At the ML-r2SCAN level, the (210) surface plane of orthorhombic Ca$_4$(CN$_2$)N$_2$ in Pnma, #62 shows a half the trace of the surface stress tensor (tensile positive) of 0.2 N/m. According to ML-r²SCAN+rVV10 shifted to the HSE06 gap, cubic Cs$_6$MgBr$_8$ in Fm$\bar{3}$m, #225 has a long-wavelength refractive index of 1.6.